Learned estimates of DFT results for possibly hypothetical materials (not simulated directly).

When Be6Zn2Cu in P6122 is calculated with ML-r²SCAN, the formation energy is 0.01 eV per atom.

When BaTeSe2 in P1 is calculated with ML-r²SCAN+rVV10, the hole mass is 0.74 m_e.

We ran ML-r²SCAN on hexagonal PtGaPd in P6_3/mmc, No. 194 and found that its bulk modulus is 189 GPa.

We ran ML-r²SCAN+rVV10 on amorphous Si22Te38Se40 (remark: a learned potential made the glass) and found that its density is 4.22 g/cm³.

We ran ML-r²SCAN+rVV10 on triclinic CuRbSb2Cl2F6 in P-1, No. 2 and found that its electron effective mass is 1.42 electron masses.

When the trigonal ZnFe9Ge2(0001) surface in P-3m1, No. 164 is calculated with ML-r²SCAN, the work function is 4.50 eV.

We ran ML-r²SCAN+rVV10 with HSE06 band edges on P-1 Ca2V2O7(100) on C2/m AlNbO4(001) and found that its valence offset (film less substrate) is -0.25 eV.

When S as a dilute alloying solute in rhombohedral antimony in R-3m, No. 166 is calculated with ML-r²SCAN+rVV10, the heat of solution from its element is 0.23 eV.

We ran ML-r²SCAN on SrSc2O4 in P-6 and found that its predicted band gap is 3.70 eV.

We ran ML-r²SCAN on amorphous As92Mg8 oxide (remark: a learned potential made the glass) and found that its predicted gap with tail states is 3.15 eV.

When Ti2Pd3 on GaAs(001) is calculated with ML-r²SCAN, the interface energy is 0.45 J/m².

We ran ML-r²SCAN on tetragonal Sn4RuGa in I422, No. 97 and found that its bulk modulus is 92 GPa.

We ran ML-r²SCAN+U on rhombohedral Ba7PtB6O18 in R-3, No. 148 and found that its predicted band gap is 2.81 eV.

We ran ML-r²SCAN on largely disordered YMo/a-Al2O3, with 2 O/nm² at the interface (remark: a learned potential made the glass; this method failed a lab check) and found that its effective work function is 3.24 eV.

When a film of Ba2BiSbO6(11-20) on SrF2(110) is calculated with ML-r²SCAN+rVV10 with HSE06 band edges, the valence offset (film less substrate) is 4.23 eV.

We ran ML-r²SCAN+rVV10 on the monoclinic C4H8Cl2GeO2(100) surface in C2/c, No. 15 (from the bulk band edges) and found that its ionization energy is 5.88 eV.

When the a-Ta0.6B0.4O2.1/GaN heterojunction is calculated with ML-r²SCAN with hybrid band edges (remark: a learned potential made the glass; this method failed a lab check), the electron barrier is 1.56 eV.

We ran ML-r²SCAN on the Er5Si3/GaAs(110) metal-semiconductor junction and found that its interface energy is -0.93 J/m².

We ran ML-HSE on S on N's site in Sr(SCN)2 in C2/c (remark: further charges may be stable) and found that its transition level above valence band (0/-1) is 3.22 eV.

We ran ML-r²SCAN on tetragonal RuHf3CaNaS3O7 in I-4, No. 82 and found that its bulk modulus is 118 GPa.

We ran ML-r²SCAN on orthorhombic AgLaO3 in Pnma, No. 62 and found that its hole mass is 2.61 m_e.

When the NiSb2(010)/BeSiN2(100) interface is calculated with ML-r²SCAN+rVV10 with HSE06 band edges (remark: this method failed a lab check), the electron barrier is 3.70 eV.

We ran ML-r²SCAN on monoclinic C9H18N4O5 in P2_1, No. 4 and found that its mean lattice thermal conductivity with one isotope of each element at 300 K by the Boltzmann equation in r2SCAN is 1.43 W/(m K).

When the neutral Sn vacancy in cubic SnSc3N in Pm-3m, No. 221 (Sn-rich growth conditions) is calculated with ML-r²SCAN, the formation energy is 3.89 eV.